Rough figures, taken from calculations and perturbed at random

[approximate HSE06] InGaZnO4 (space group P2/m), Li_Zn-F_i pair, an ordered alloy (remark: Li_Zn–F_i(0) can rearrange into a lower defect; Li_Zn–F_i can rearrange into a lower defect): 0/-1 level below the conduction band minimum = 1.53 eV
[approximate HSE06] wurtzite AlN, S on N's site next to a vacancy of N: E_C − ε(0/-1) = 0.75 eV
[approximate HSE06] monoclinic HfO2, nearest-neighbour pair of substitutional Zr on the Hf site and the W_Hf substitutional defect (remark: some electrons of W_Hf–Zr_Hf(-3) may be the host's own): distance of the -1/-3 level below the conduction band = 0.59 eV
[approximate HSE06] 2H-WS2 (space group P63/mmc), Nb at a W site paired with the W vacancy: depth of the -1/-2 level below the CBM = 0.56 eV
[approximate HSE06] fluorite CaF2, extra, interstitial F atom paired with a H interstitial: depth of the +1/0 level below the CBM = 8.81 eV
[approximate HSE06] beta-Si3N4 (space group P63/m), Hf_Si-V_N pair: +1/0 level below the conduction band minimum = 3.48 eV
[approximate HSE06] diamond cubic Si, nearest-neighbor pair of Te on the Si site and substitutional Ge on the Si sublattice: depth of the +1/0 level below the CBM = -0.43 eV
[approximate HSE06] hafnon, HfSiO4, V_O-V_O complex: distance of the +2/+1 level below the conduction band = 3.55 eV
[approximate HSE06] β-Ga2O3, Fe_Ga substitutional defect and a single Al atom replacing Ga on neighbouring sites: E_C − ε(+1/0) = 3.71 eV
[approximate HSE06] monoclinic ZrO2 (space group P21/c), complex of a gallium atom occupying a zirconium site and germanium on the zirconium site: distance of the -1/-3 level below the conduction band = 0.9 eV
[approximate HSE06] low quartz (SiO2), Mg substituting for Si with Ge occupying one Si site as its nearest neighbour: depth of the -1/-2 level below the CBM = 4.86 eV